# Surrogate-model predictions for real and hypothetical materials

ML-r²SCAN+rVV10 shifted to the HSE06 gap predicts that KCeZr3Tl6AgS12 in P-1 has a maximum theoretical PV efficiency for a 0.5-micrometer-thick absorber (direct absorption only) of 23.8 %.

ML-r²SCAN shifted to the HSE06 gap gives rhombohedral ReSrF6 in R-3 a maximum theoretical PV efficiency for a 0.5-micrometer-thick absorber (direct absorption only) of 0.1 %.

ML-r²SCAN+U+rVV10 shifted to the HSE06 gap gives orthorhombic NiCs2Br4 in Cmmm a maximum theoretical PV efficiency for a 0.5-micrometer-thick absorber (direct absorption only) of 0.4 %.

ML-r²SCAN+rVV10 shifted to the HSE06 gap gives monoclinic OsNa2Br6 in P21/c a maximum theoretical PV efficiency for a 0.5-micrometer-thick absorber (direct absorption only) of 23.4 %.